## copper(111)/indium tantalate (1̄11) interface
ML-r2SCAN+rVV10 with HSE06 band edges results
electron barrier: 2.09 eV

## MgTa2S4 (space group Pbcn)
ML-r²SCAN results
formation energy: -1.38 eV/atom

## barium(110)/potassium chloride (001) interface
ML-r2SCAN+rVV10 with HSE06 band edges results
electron barrier: 0.77 eV

## amorphous Ge₉Sb₄₁Te₅₀ (at.%)
ML-r2SCAN+rVV10 results
remark: a learned potential made the glass
Young's modulus: 22.4 GPa

## In₀.₄₃₇₅Al₀.₅₆₂₅As/Cd₀.₈₁₂₅Mg₀.₁₈₇₅S₀.₅₆₂₅Se₀.₄₃₇₅ heterojunction, pseudomorphic on InP(001)
ML-HSE06 with spin–orbit coupling results
remark: this method failed a lab check
electron barrier from the first layer into the second: -0.50 eV

## amorphous (TiO₂)₀.₈₉₅(Nb₂O₅)₀.₀₅₅(Ta₂O₅)₀.₀₅
ML-r2SCAN+rVV10 results
remark: a learned potential made the glass
density: 4.48 g/cm³

## Cu₆In (space group #156)
ML-PBEsol with spin–orbit coupling results
resistivity at 300 K: 5.4 μΩ cm

## In₀.₁₂₅Al₀.₆₈₇₅Ga₀.₁₈₇₅N/In₀.₀₆₂₅Ga₀.₉₃₇₅N heterojunction, pseudomorphic on GaN(101̄0)
ML-HSE06 with spin–orbit coupling results
remark: this method failed a lab check
electron barrier from the first layer into the second: -0.47 eV